At the ML-r²SCAN+U level, Li$_{2}$CeMoF$_{8}$ (P-1, #2) (remark: without LO-TO splitting) shows a highest zone-center phonon frequency of 544 cm⁻¹.

At the ML-DFT (r2SCAN) level, YCuAg$_{2}$ (Cmm2, #35) (remark: without LO-TO splitting) shows a highest zone-center phonon frequency of 193 cm⁻¹.

At the ML-DFT (r2SCAN) level, CaTi(BO$_{3}$)$_{2}$ (R-3, #148) (remark: without LO-TO splitting) shows a highest zone-center phonon frequency of 1221 cm⁻¹.

According to ML-r²SCANh, Cr$_{2}$B$_{9}$P$_{13}$ (Amm2, #38) (remark: without LO-TO splitting) has a highest zone-center phonon frequency of 830 cm⁻¹.

According to ML-DFT (r2SCAN), Bi2CdO4 (I41/amd) (remark: without LO-TO splitting) has a highest zone-center phonon frequency of 628 cm⁻¹.

At the ML-DFT (r2SCAN) level, Hf$_{12}$ZrN$_{7}$ (R-3, #148) (remark: without LO-TO splitting) shows a highest zone-center phonon frequency of 565 cm⁻¹.

At the ML-DFT (r2SCAN) level, Rb$_{2}$TlSbO$_{3}$ (P2$_{1}$3, #198) (remark: without LO-TO splitting) shows a highest zone-center phonon frequency of 685 cm⁻¹.

At the ML-DFT (r2SCAN) level, LaGeN$_{2}$ (C2/c, #15) (remark: without LO-TO splitting) shows a highest zone-center phonon frequency of 762 cm⁻¹.